# Output of a DFT surrogate for real and hypothetical materials (not simulated directly)

## NiPd6Cu [P4/mmm]
ML-r²SCAN results
reflectivity for light of wavelength 650 nm: 72.9 %